Rough figures, taken from calculations and perturbed at random

[approximate r2SCAN] fluorite-type CoSi2 [Fm-3m, #225], H_i migration: migration barrier (in all three dimensions) = 0.38 eV
[approximate HSE06] wurtzite GaN [P63mc], C on N's site next to Li on Ga's site (remark: C_N–Li_Ga(+3) can rearrange into a lower defect; C_N–Li_Ga can rearrange into a lower defect; the host may rearrange around C_N(+3)): binding energy (positive if they attract) (C_N(+3) + Li_Ga(0) → C_N–Li_Ga(+3)) = 5.86 eV
[approximate r2SCAN] SiC [P63mc], O migration by the vacancy mechanism, 4H, on Si's site, paired with a vacancy of Si, charge 0, unpaired electrons: 2 (remark: In r2SCAN the search met a form with two or more host atoms on other elements' sites, 5.6 eV under the path's top; The r2SCAN search in 96 sites also met a path whose top is at only about 6.6 eV; If the spin changes on the way, to 0 unpaired electrons, the barrier in r2SCAN could be as low as 5.44 eV; If the spin changes on the way, to 0 unpaired electrons, the barrier in HSE06 could be as low as 5.82 eV, or lower if opposite spins part; In r2SCAN, in the smaller cell, this record's own spin lies at only 6.23 eV at the highest saddle of the path with 0 unpaired electrons): migration barrier (within the (0 0 1) plane) = 7.79 eV
[approximate HSE06] hexagonal La2O3 [P-3m1, #164], Hf_La–O_i pair (remark: the host may rearrange around Hf_La–O_i(-3)): transition level above valence band (-1/-3) = 5.24 eV
[approximate r2SCAN] bcc W [Im-3m, #229], vacancy-mediated Mg diffusion on the W sublattice: migration barrier (in all three dimensions) = 2.19 eV
[approximate HSE06] diamond cubic Si [Fd-3m, #227], Ge_Si–N_Si pair: binding energy (positive if they attract) (Ge_Si(0) + N_Si(+1) → Ge_Si–N_Si(+1)) = 0.07 eV
[approximate r2SCAN] BN [P63/mmc], Zn migration by the interstitial mechanism, hexagonal, charge +2: migration barrier (within the (0 0 1) plane) = 0.65 eV
[approximate HSE06] ordered Hf0.5Zr0.5O2 [Pc, #7], La_Zr–Sr_Hf pair, ordered alloy phase (remark: the host may rearrange around La_Zr–Sr_Hf(+1)): transition level above valence band (+1/0) = 0.6 eV
[approximate HSE06] HfO2 [Pca2_1, #29], Ti_Hf–Zr_Hf pair: binding energy (positive if they attract) (Ti_Hf(-2) + Zr_Hf(0) → Ti_Hf–Zr_Hf(-2)) = 0.48 eV
[approximate HSE06] alpha-quartz SiO2 [P3221], Al on Si's site next to interstitial K (remark: the host may rearrange around Al_Si–K_i(-2); some electrons of Al_Si–K_i(-2) may be the host's own): transition level above valence band (0/-2) = 6.87 eV
[approximate r2SCAN] monoclinic ZrO2 [P2_1/c, #14], Ge_i migration, q = 0: migration barrier (within the (1 0 0) plane) = 2.61 eV
[approximate HSE06] AlN [P63mc], In migration by the vacancy mechanism, wurtzite, on Al's site, paired with a vacancy of Al, charge -3: migration barrier (within the (0 0 1) plane) = 2.37 eV
[approximate r2SCAN] rhombohedral YOF [R-3m, #166], Pd_i migration, q = 0: migration barrier (within the (0 0 1) plane) = 1.63 eV
[approximate HSE06] β-Si3N4, P_Si defect (remark: some electrons of P_Si(-3) may be the host's own): transition level above valence band (-1/-3) = 4.83 eV
[approximate HSE06] 2H-MoS2, F_S–Nb_Mo pair: binding energy (positive if they attract) (between neutral defects) = 1.52 eV
[approximate HSE06] alpha-Al2O3 [R-3c, #167], C_O–La_Al pair (remark: C_O–La_Al(+4) may not be converged; the host may rearrange around C_O–La_Al(+2); the host may rearrange around C_O–La_Al(+4)): transition level above valence band (+4/+2) = 1.63 eV